Machine-learning estimates, not calculations

## monoclinic HfO2, Nb atom occupying a Hf site paired with a Ta atom occupying a Hf site
ML-predicted HSE06 results
neutral complex dissociation energy: 0.37 eV

## 4H-SiC (space group P63mc), nearest-neighbor pair of ruthenium on the carbon site and boron at a silicon site
estimated HSE06 results
charge-conserving binding energy for B_Si(-1) + Ru_C(+3) → B_Si–Ru_C(+2): 2.93 eV

## alpha-Al2O3 (space group R-3c), single Fe interstitial in the first coordination shell of substitutional Hf on the Al site
estimated HSE06 results
Fermi-level-dependent binding energy at the valence band's top: -1.27 eV